ML-r2SCAN+D3 gives non-crystalline Te0.34Si0.21Ga0.18As0.15S0.12 (remark: a learned potential made the glass) a ΔEf of -0.17 eV/atom.
ML-DD-RSH-CAM predicts that a Se substitutional on Mg in copper magnesium oxide Cu3MgO4 [Cmmm] (remark: further charges may be stable) has a (0/−1) level relative to the valence band maximum of 3.30 eV.
ML-r2SCAN+rVV10 gives non-crystalline Ti0.42Al0.38Zr0.2O1.81 (remark: a learned potential made the glass) a mass density of 4.05 g/cm3.
ML-DFT-r2SCAN gives the Mn-Sn compound Mn3Sn [Cmcm] a bulk modulus of 71 GPa.
ML-DFT-HSE06 gives Ag8Os(GaC2N2)(GaC4N4)7(CN)N [P1] a predicted band gap Eg of 2.43 eV.
ML-r2SCAN with HSE06's shift gives non-crystalline zinc strontium oxynitride (Zn0.97Sr0.03O0.553N0.298) (remark: a learned potential made the glass; this method failed a lab check) a predicted band gap energy by the Tauc method of 1.90 eV.
ML-DFT-r2SCAN gives Zr6Sc3Si2O5 [I4_1md] a formation enthalpy of -2.13 eV/atom.
ML-DFT-r2SCAN gives Hf3VC2Ge2 [P3m1] a plasma energy of 4.15 eV.
ML-HSE06 + spin-orbit coupling gives Si1−xGex (x = 0.75)/Si1−xGex (x = 0.09375) on Si(001) (remark: this method failed a lab check) a valence band offset (Si0.25Ge0.75 relative to Si0.90625Ge0.09375) of 0.69 eV.
ML-DFT-r2SCAN gives the (106) face of cobalt nickel germanide CoNi15Ge4 [P4/mmm] a surface energy σ of 2.03 J/m^2.
ML-DFT-r2SCAN gives the Ni-Bi compound Ni3Bi4 [C2/m] a predicted band gap Eg of 0.00 eV.
ML-r2SCAN+rVV10 predicts that Bi16H16N2Se4 [P-1] has a predicted band gap Eg of 0.00 eV.
ML-r2SCAN+rVV10 gives Rb6H4S [Cmcm] an electron effective mass of 0.85 m₀.
ML-r2SCAN+rVV10 predicts that PtTe/1L-arsenene has an unrelaxed interfacial cleavage energy of 0.32 J/m^2.
ML-DFT-r2SCAN gives amorphous Y61Hf30Ta9 oxide (remark: a learned potential made the glass) an ε(0) of 19.5.
ML-DFT-r2SCAN predicts that a CeCd(AsO4)2(001) slab [I-4m2] has a surface energy σ of 0.72 J/m^2.
ML-r2SCAN with HSE06 band edges predicts that a N substitutional on O in calcium titanium oxide Ca2TiO4 [Pnma] (remark: further charges may be stable) has a (0/−1) level relative to the valence band maximum of 2.63 eV.
ML-DFT-HSE06 gives the rubidium manganese zinc telluride Rb4Mn3ZnTe4 [P1] a predicted band gap Eg of 2.20 eV.
ML-HSE06 + spin-orbit coupling predicts that GaAs1−xSbx (x = 0.5)/In0.1875Ga0.8125As0.75Sb0.25 on GaAs(001) (remark: this method failed a lab check) has a conduction band offset (In0.1875Ga0.8125As0.75Sb0.25 relative to GaAs0.5Sb0.5) of -0.30 eV.
ML-DFT-r2SCAN predicts that the (21-30) face of Ga-Pt compound GaPt5 [P6/mmm] has an electron work function of 5.16 eV.
ML-r2SCAN with HSE06 band edges predicts that a Ga substitutional on Be in Cu2BeSiS4 [Pc] (defect formation energy minimized over growth conditions) (remark: further charges may be stable) has a formation energy ΔEf with the Fermi level at the center of the bandgap of 0.89 eV.
ML-DFT-r2SCAN gives a Ta3N2S2(0001) slab [P-3m1] a surface energy σ of 0.05 J/m^2.
ML-DFT-r2SCAN gives the (11-21) face of barium silver phosphide BaAgP2 [P-31m] a surface energy σ of 0.49 J/m^2.
ML-r2SCAN+rVV10 with HSE06 band edges predicts that monolayer ZrSe3 on TiS2 (remark: this method failed a lab check) has a Schottky barrier Φn of 1.04 eV.
ML-r2SCAN+rVV10 gives amorphous Ta39La30Si31 oxide (remark: a learned potential made the glass) an energy of formation of -3.26 eV/atom.
ML-DFT-r2SCAN gives a neutral vacant S site in cadmium beryllium sulfide Cd3BeS8 [R3] (at the S-rich extreme) a formation energy of 0.43 eV.
ML-DFT-r2SCAN predicts that a dilute Sc solute in W [Pm-3n] has an enthalpy of solution from the pure element of 0.52 eV.
ML-r2SCAN+rVV10 gives Ag2CdHfTe3S [Cm] an isotropic average of the lattice thermal conductivity tensor at 300 K without isotopic disorder (phonon Boltzmann equation, r2SCAN meta-GGA) of 0.67 W/mK.
ML-r2SCAN+rVV10 gives RbCuS4 [P212121] an electron effective mass of 1.59 m₀.
ML-HSE06, on the structure from HSEsol predicts that BP [F-43m] has a high-frequency dielectric constant (HSE06) of 8.1.
ML-DFT-r2SCAN predicts that a CdZr2TeO8(131) slab [Cmmm] has an energy of carbon adsorption with the regularized-restored SCAN (r²SCAN) functional of 3.48 eV.
ML-r2SCAN+U gives the yttrium palladium manganese oxide Y4PdMn3O12 [P-1] a predicted band gap Eg of 0.27 eV.